Predictions of a model fitted to DFT for real and hypothetical materials:

With ML-r2SCAN meta-GGA, we obtain for W7Ta4O31 [#8] (T = 300 K) a κL (isotopically pure) of 2.53 W/m·K.

Calculations on amorphous Ge17Te53S30 with ML-r2SCAN meta-GGA (remark: a learned potential made the glass) yield an ε(0) of 18.4.

With ML-r2SCAN meta-GGA, we obtain for SiCO4 [#205] an effective mass of electrons of 0.68 m_0.

With ML-r2SCAN+rVV10, we obtain for amorphous 57.1TeO2–25.7B2O3–17.1Y2O3 (mol%) (remark: a learned potential made the glass) an energy of formation ΔEf of -2.23 eV atom⁻¹.

With ML-r2SCAN+rVV10, we obtain for Bi2Sc3Sb [#165] a formation energy of -0.97 eV atom⁻¹.

Calculations on Ga in Al at 550 K with ML-r2SCAN meta-GGA yield a grain boundary segregation free energy of -0.23 eV.

With ML-r2SCAN meta-GGA, we obtain for Al and U on each other's sites in UAl2 [Fd-3m] (charge: 0) a close anti-site pair energy of 2.30 eV.

Calculations on GaMg6Ca2Ge3 [#71] with ML-r2SCAN, from the Fermi surface yield a ⟨ħω_p⟩ of 2.85 eV.

With ML-r2SCAN meta-GGA, we obtain for Si4AgSn2Ir2Rh15 [#8] a plasma energy ħω_p of 2.79 eV.

Calculations on the Ni6Ca2As5(112) surface [#139] with ML-r2SCAN meta-GGA yield an E_vac − EF of 4.23 eV.

Calculations on Pb3In3YBa2 [#62] with ML-r2SCAN meta-GGA yield a predicted E_gap of 0.00 eV.

Calculations on the WAg3O3F3(3-2-12) surface [#146] (from the bulk band edges) with ML-r2SCAN meta-GGA yield a valence band maximum below the vacuum level of 6.47 eV.

With ML-HSE06 hybrid DFT, we obtain for Ca2GeSe4 [#70] a predicted E_gap of 2.27 eV.

With ML-r2SCAN+rVV10, we obtain for P-62m Pd2Si(11-21) on Fddd Ag2SO4(011) (remark: this method failed a lab check) a separation work of 1.31 J m-2.

Calculations on amorphous Zr61Al39 with ML-r2SCAN meta-GGA (remark: a learned potential made the glass) yield a mass density ρm of 5.35 g/cm³.

Calculations on the interface between molybdenum(110) and iridium oxide (110) with ML-r2SCAN+rVV10 (remark: this method failed a lab check) yield an ideal work of separation (W_sep) of 4.10 J m-2.